Surrogate-model predictions

At the estimated HSE06 level, a complex of C on the Al sublattice and the Si_O substitutional defect at nearest-neighbour separation in α-Al2O3 [R-3c] (remark: shallow levels aren't counted) shows an energy of the +3/+1 transition above the valence band top of 3.08 eV. According to ML-predicted HSE06, the As_O-N_O complex in polar orthorhombic HfO2 (remark: shallow levels aren't counted) has a ε(+6/+4) referenced to the valence band edge of 1.06 eV. According to ML-estimated HSE06, interstitial Li and interstitial F on neighbouring sites in monoclinic ZrO2 (remark: shallow levels aren't counted) has a position of the +1/0 level above the VBM of 1.08 eV. At the surrogate HSE06 level, arsenic on the oxygen site next to indium on the hafnium site in Hf0.5Zr0.5O2 in hafnia's polar orthorhombic form, with Hf and Zr in alternate (001) planes (remark: shallow levels aren't counted) shows a location of ε(+6/+4) above the valence band edge of 1.16 eV. At the ML-HSE06 level, the nearest-neighbour pair of the As_N substitutional defect and one W atom in place of a host Ga atom in wurtzite GaN (remark: shallow levels aren't counted) shows a location of ε(+1/0) above the valence band edge of 2.81 eV. At the ML-predicted HSE06 level, the Be_Ga-Cu_i complex in beta-Ga2O3 [C2/m] (remark: shallow levels aren't counted) shows a +1/0 level, VBM-referenced of 2.54 eV. According to ML-HSE06, a nearest-neighbor pair of a Fe atom at an interstitial site and Ti substituting for B in bulk hexagonal BN (remark: shallow levels aren't counted) has a 0/-1 thermodynamic level (from VBM) of 4.55 eV. According to ML-estimated HSE06, substitutional Zr on the Si site and Y substituting for Si side by side in quartz (SiO2) [P3221] (remark: shallow levels aren't counted) has a transition level above valence band (+1/0) of 1.18 eV. At the ML-HSE06 level, the Mn_C-C_i pair in 4H-SiC (remark: shallow levels aren't counted) shows a +2/+1 level relative to the VBM of 0.73 eV. According to ML-predicted HSE06, Be substituting for Al as a nearest neighbour of Mo substituting for Al in wurtzite AlN [P63mc] (remark: shallow levels aren't counted) has a 0/-1 level, VBM-referenced of 3.88 eV. At the ML-estimated HSE06 level, an extra N atom between lattice sites next to interstitial Cr in periclase (MgO) (remark: shallow levels aren't counted) shows a 0/-1 thermodynamic level (from VBM) of 5.64 eV. According to estimated HSE06, I on the Se sublattice as a nearest neighbour of one Ga atom in place of a host Se atom in bulk 2H-WSe2 (remark: shallow levels aren't counted) has a 0/-1 level relative to the VBM of 0.88 eV. According to ML-HSE06, Sb on Zn's site next to Si on Zn's site in zinc-blende ZnTe (remark: shallow levels aren't counted) has a position of the +1/-1 level above the VBM of 1.47 eV.